| Formula | Theory | Remark | Formation energy [eV atom⁻¹] |
|---|---|---|---|
| a-Si23Ba6.4Zr6O64.5 | ML-r2SCAN+rVV10 | a learned potential made the glass | -3.18 |